# Output of a DFT surrogate (not calculations)

At the ML-DFT-r2SCAN level, K$_2$PtSe$_3$O$_{12}$ (R3) shows a m$_h$ (∥ ab) of 15.5 m0. According to ML-r2SCAN+U, KU(MnO$_4$)$_2$ (R$\bar{3}$) has a m$_h$ (∥ ab) of 5.4 m0. According to ML-r2SCAN+rVV10, FrLiCaPo2 (I-4m2) has a m$_h$ (∥ ab) of 2.02 m0. At the ML-r2SCAN+rVV10 level, lithium magnesium antimonide (LiMg$_4$Sb$_3$) (P4/mmm) shows a m$_h$ (∥ ab) of 0.80 m0. At the ML-r2SCAN+U level, KNaUBr6 (P-31c) shows a m$_h$ (∥ ab) of 21.9 m0. According to ML-r2SCAN+rVV10, Bi$_2$ONBr (I$\bar{4}$m2) has a m$_h$ (∥ ab) of 1.25 m0. At the ML-r2SCAN+rVV10 level, RbYCd2Cl8 (R-3) shows a m$_h$ (∥ ab) of 5.4 m0. According to ML-DFT-r2SCAN, Y$_2$H$_4$S (R$\bar{3}$m) has a m$_h$ (∥ ab) of 0.111 m0. According to ML-r2SCAN+rVV10, Sc3AgSnSe7 (P63) has a m$_h$ (∥ ab) of 0.85 m0. According to ML-r2SCAN+rVV10, sodium indium gallium chloride (NaInGa$_2$Cl$_8$) (P$\bar{3}$) has a m$_h$ (∥ ab) of 5.9 m0. At the ML-r2SCAN+rVV10 level, K$_2$SnSi$_2$Te$_6$ (P$\bar{3}$) shows a m$_h$ (∥ ab) of 0.93 m0. At the ML-DFT-r2SCAN level, potassium fluoride (K$_3$F$_4$) (I$\bar{4}$2d) shows a m$_h$ (∥ ab) of 17.7 m0. According to ML-r2SCAN+rVV10, potassium lanthanum bismuth oxide (K$_3$LaBi$_2$O$_6$) (P$\bar{3}$m1) has a m$_h$ (∥ ab) of 2.97 m0. At the ML-r2SCAN+rVV10 level, (NH$_4$)$_4$Mn(NO$_3$)Br$_6$ (R32) shows a m$_h$ (∥ ab) of 6.8 m0. At the ML-DFT-r2SCAN level, La$_2$ZrN$_2$Te$_2$ (I4/mmm) shows a m$_h$ (∥ ab) of 0.32 m0. At the ML-DFT-r2SCAN level, Ba$_3$Lu$_2$H$_2$Ir$_2$O$_9$ (I$\bar{4}$2m) shows a m$_h$ (∥ ab) of 3.2 m0. At the ML-r2SCAN+rVV10 level, potassium indium aluminum fluoride (KInAl$_2$F$_8$) (R$\bar{3}$) shows a m$_h$ (∥ ab) of 5.9 m0. According to ML-DFT-r2SCAN, zinc beryllium selenide (ZnBeSe$_2$) (P$\bar{4}$m2) has a m$_h$ (∥ ab) of 0.53 m0. According to ML-DFT-r2SCAN, lead manganese osmium oxide (PbMnOsO$_6$) (P$\bar{3}$1c) has a m$_h$ (∥ ab) of 1.15 m0. According to ML-r2SCAN+rVV10, Ra3Mg3As4Se16 (P-6) has a m$_h$ (∥ ab) of 2.72 m0. At the ML-DFT-r2SCAN level, zinc cadmium fluoride (Zn$_4$CdF$_{10}$) (R$\bar{3}$m) shows a m$_h$ (∥ ab) of 2.72 m0. According to ML-DFT-r2SCAN, LiLaW2O8 (I-4m2) has a m$_h$ (∥ ab) of 4.1 m0. At the ML-r2SCAN+rVV10 level, Cs2PtICl5 (I4mm) shows a m$_h$ (∥ ab) of 2.50 m0. At the ML-r2SCAN+rVV10 level, Cs2CuS7 (I4/mmm) shows a m$_h$ (∥ ab) of 6.0 m0. At the ML-DFT-r2SCAN level, lithium tantalum niobium oxide (Li$_2$TaNbO$_6$) (R3) shows a m$_h$ (∥ ab) of 2.43 m0. According to ML-DFT-r2SCAN, ZrV(PO$_4$)$_3$ (R3c) has a m$_h$ (∥ ab) of 6.2 m0. According to ML-DFT-r2SCAN, InTiSbO$_6$ (P4$_2$nm) has a m$_h$ (∥ ab) of 1.73 m0. At the ML-r2SCAN+rVV10 level, rubidium cesium silver phosphide (RbCs$_4$AgP$_2$) (P6$_3$/mmc) shows a m$_h$ (∥ ab) of 1.67 m0. At the ML-r2SCAN+rVV10 level, cesium thallium calcium bromide (Cs$_2$TlCa$_2$Br$_7$) (I4/mmm) shows a m$_h$ (∥ ab) of 3.06 m0. According to ML-DFT-r2SCAN, gallium chromium zirconium oxide (GaCr$_3$ZrO$_8$) (R3m) has a m$_h$ (∥ ab) of 8.0 m0. At the ML-DFT-r2SCAN level, cesium magnesium chromium hydride (CsMg$_2$Cr$_2$H$_{11}$) (I4/mmm) shows a m$_h$ (∥ ab) of 11.5 m0. According to ML-DFT-r2SCAN, Li3Y3HfSe8 (R-3m) has a m$_h$ (∥ ab) of 0.79 m0.